Machine-learning estimates, not calculations

{"formula": "wurtzite BeO", "case": "F on the O site paired with a O vacancy, q = +1", "xc": "ML-predicted r2SCAN", "migration barrier [eV]": 4.76}
{"formula": "monoclinic ZrO2", "case": "complex of As on the Zr site and an In_Zr substitution", "xc": "surrogate HSE06", "energy lowering upon pairing, As_Zr(+1) + In_Zr(0) → As_Zr–In_Zr(+1) [eV]": 0.36}
{"formula": "bulk 2H-MoS2", "case": "Bi atom at an interstitial site [+1]", "xc": "surrogate r2SCAN", "migration barrier [eV]": 1.26}
{"formula": "β-Ga2O3", "case": "Te on O's site next to Ti on Ga's site", "xc": "estimated HSE06", "remark": "shallow levels aren't counted", "+5/+3 thermodynamic level below the CBM [eV]": 3.5}
{"formula": "α-GaN", "case": "complex of substitutional Ge on the Ga sublattice and a Cr_i interstitial", "xc": "ML-HSE06", "binding energy evaluated at mid-gap [eV]": -0.52}
{"formula": "HfZrO4", "sg": "Pc", "case": "Ca interstitial carrying total charge +2, ordered ferroelectric", "xc": "estimated HSE06", "migration barrier [eV]": 2.16}
{"formula": "InP", "sg": "F-43m", "case": "carbon migration by the vacancy mechanism, zinc-blende, on P's site, paired with a vacancy of P, charge -2", "xc": "estimated HSE06", "diffusion barrier [eV]": 2.07}
{"formula": "Al2O3", "case": "interstitial Re atom, q = +2, corundum", "xc": "surrogate r2SCAN", "long-range migration barrier [eV]": 3.35}
{"formula": "zinc-blende GaSb", "case": "Nb_Ga substitution beside substitutional molybdenum on the gallium sublattice", "xc": "ML-HSE06", "binding energy for E_F pinned at mid-gap [eV]": 0.09}
{"formula": "cubic BN", "case": "C on N's site next to Zn on B's site", "xc": "estimated HSE06", "remark": "shallow levels aren't counted", "energy of the -1/-2 transition above the valence band top [eV]": 2.83}
{"formula": "4H-SiC", "case": "1NN complex of Zn at a site normally held by C with a single F atom replacing C", "xc": "surrogate HSE06", "remark": "shallow levels aren't counted", "thermodynamic charge transition level (+2/+1) from the valence band [eV]": 0.45}
{"formula": "MgO", "sg": "Fm-3m", "case": "mobile interstitial Na, q = +1, rock-salt", "xc": "estimated r2SCAN", "energy barrier for diffusion (excluding formation) [eV]": 1.12}